crystal	symmetry	case	method	remark	result
ordered ZnTe0.5Se0.5	No. 8	neutral missing Se atom (VSe), selenium-rich environment	ML-r2SCAN+rVV10	-	formation energy 3.84 eV
amorphous Al0.6Ti0.4N1.13 on Si	-	-	ML-r2SCAN with hybrid band edges	a learned potential made the glass; this method failed a lab check	electron barrier 0.26 eV
V2InN	P63/mmc	(0001) surface	ML-BEEF-vdW, on RPBE's structures	-	adsorption energy of H by BEEF-vdW -0.95 eV
tantalum containing dissolved rhodium at 650 kelvin	-	-	ML-r²SCAN	-	free energy of segregation to grain boundaries -0.60 eV
Ba1 Bi3 I1 O4 S1	No. 6	-	ML-r²SCAN	-	estimated band gap 1.78 eV
amorphous Ca0.9Ga0.1O1.05 on monolayer MoS2	-	-	ML-r2SCAN with hybrid band edges	a learned potential made the glass; this method failed a lab check	electron barrier 3.03 eV
Rb4HfSe4	P42/nmc	-	ML-HSE	-	estimated band gap 3.58 eV
α-PbO2-type magnesium fluoride	-	O atom occupying a F lattice site (OF), under the most favorable growth conditions for the defect	ML-r2SCAN with HSE06 band edges	further charges may be stable	formation energy with Fermi level in mid gap 1.65 eV
amorphous Al44Sb41Ti15 oxynitride with 30% N	-	-	ML-r²SCAN	a learned potential made the glass	formation energy -1.97 eV/atom
Ca1 F10 Ti2	No. 26	-	ML-r²SCAN	-	bulk modulus 28.0 GPa
Ac2 In1 O6 Sc1(001) surface	No. 14	-	ML-r²SCAN	-	surface energy 1.25 J/m²
Al3 Cu9 Ge4 Li2 Sr2	No. 215	neutral missing Cu atom (VCu), copper-rich environment	ML-r²SCAN	-	formation energy 0.29 eV
Al3 Bi2 Cs2 Si11	No. 139	-	ML-r²SCAN	-	estimated band gap 0.00 eV
palladium thiophosphate (0001) [P-3m1] covered by thallium fluoride (100) [Pbcm]	-	-	ML-r2SCAN+rVV10	this method failed a lab check	work of separation 0.13 J/m²
platinum	No. 227	dilute solid solution of chromium	ML-r²SCAN	-	heat of solution from its element -1.48 eV
potassium tantalate/strontium hafnate, coherently strained to (001)-oriented PbSnO3	-	-	an ML model of a dielectric-dependent hybrid with spin–orbit coupling	this method failed a lab check	hole barrier from the first layer into the second 0.43 eV